{"formula": "La3Bi5O12", "sg": "P21", "case": "interstitial Bi, in the growth that favours it most", "xc": "ML-r2SCAN with HSE06 band edges", "remark": "further charges may be stable", "energy of defect formation with the Fermi level at the gap centre [eV]": 2.30}
{"formula": "In6WO12", "sg": "R-3", "case": "O vacancy defect (VO), at the chemical potential limit most favorable to the defect", "xc": "ML-r2SCAN with HSE06 band edges", "remark": "further charges may be stable", "energy of defect formation with the Fermi level at the gap centre [eV]": -1.11}
{"formula": "SrBi2Se4", "sg": "Imma", "case": "Se vacancy defect (VSe), at the chemical potential limit most favorable to the defect", "xc": "ML-r2SCAN+rVV10 with HSE06 band edges", "remark": "further charges may be stable", "energy of defect formation with the Fermi level at the gap centre [eV]": 0.81}
{"formula": "SrSiAsP", "sg": "I2_12_12_1", "case": "Se-on-P substitution (SeP), at the chemical potential limit most favorable to the defect", "xc": "ML-r2SCAN with HSE06 band edges", "remark": "further charges may be stable", "energy of defect formation with the Fermi level at the gap centre [eV]": 1.30}
{"formula": "FeP4", "sg": "P2_1/c", "case": "O-on-P substitution (OP), at the chemical potential limit most favorable to the defect", "xc": "ML-r2SCAN with HSE06 band edges", "remark": "further charges may be stable", "energy of defect formation with the Fermi level at the gap centre [eV]": 2.20}
{"formula": "ZrS2", "sg": "P21/c", "case": "Ga on Zr's site", "xc": "an ML model of the study of a defect (r2SCAN, against HSE06's band edges, with one trapped carrier's self-interaction removed)", "remark": "further charges may be stable", "ΔH_f of the defect at E_F = E_VBM + E_g/2 in its most favorable growth limit [eV]": 1.47}
{"formula": "KBePO4", "sg": "Pna2_1", "case": "N-on-O substitution (NO), at the chemical potential limit most favorable to the defect", "xc": "ML-r2SCAN with HSE06 band edges", "remark": "further charges may be stable", "energy of defect formation with the Fermi level at the gap centre [eV]": 1.89}
{"formula": "CdAlSbS", "sg": "R3m", "case": "H interstitial (H_i), at the chemical potential limit most favorable to the defect", "xc": "ML-r2SCAN+rVV10 with HSE06 band edges", "remark": "further charges may be stable", "energy of defect formation with the Fermi level at the gap centre [eV]": 1.56}
{"formula": "MgTe", "sg": "F-43m", "case": "interstitial H", "xc": "an ML model of the study of a defect (r2SCAN+rVV10, against HSE06's band edges)", "remark": "further charges may be stable", "ΔH_f of the defect at E_F = E_VBM + E_g/2 in its most favorable growth limit [eV]": 1.96}
{"formula": "CuAlS2", "sg": "Pmc2_1", "case": "S vacancy defect (VS), at the chemical potential limit most favorable to the defect", "xc": "ML-r2SCAN with HSE06 band edges", "remark": "further charges may be stable", "energy of defect formation with the Fermi level at the gap centre [eV]": 2.29}
{"formula": "GaAl3O6", "sg": "R-3", "case": "Al interstitial (Al_i), at the chemical potential limit most favorable to the defect", "xc": "ML-r2SCAN with HSE06 band edges", "remark": "further charges may be stable", "energy of defect formation with the Fermi level at the gap centre [eV]": 4.12}
{"formula": "KGa3As2Se2", "sg": "Pca2_1", "case": "Co-on-Ga substitution (CoGa), at the chemical potential limit most favorable to the defect", "xc": "ML-r2SCAN with HSE06 band edges", "remark": "further charges may be stable", "energy of defect formation with the Fermi level at the gap centre [eV]": 0.81}
{"formula": "Mg2BeS3", "sg": "Cmc2_1", "case": "As-on-S substitution (AsS)", "xc": "an ML model of the study of a defect (r2SCAN, against HSE06's band edges)", "remark": "further charges may be stable", "ΔH_f of the defect at E_F = E_VBM + E_g/2 in its most favorable growth limit [eV]": 1.19}
{"formula": "Ca3Bi2Ge3O12", "sg": "Ia-3d", "case": "O vacancy defect (VO), at the chemical potential limit most favorable to the defect", "xc": "ML-r2SCAN with HSE06 band edges", "remark": "further charges may be stable", "energy of defect formation with the Fermi level at the gap centre [eV]": 1.60}
{"formula": "As2S3", "sg": "P-1", "case": "N-on-As substitution (NAs), at the chemical potential limit most favorable to the defect", "xc": "ML-r2SCAN+rVV10 with HSE06 band edges", "remark": "further charges may be stable", "energy of defect formation with the Fermi level at the gap centre [eV]": 2.08}
{"formula": "CdSiP2", "sg": "I-42d", "case": "O-on-P substitution (OP), at the chemical potential limit most favorable to the defect", "xc": "ML-r2SCAN with HSE06 band edges", "remark": "further charges may be stable", "energy of defect formation with the Fermi level at the gap centre [eV]": 2.04}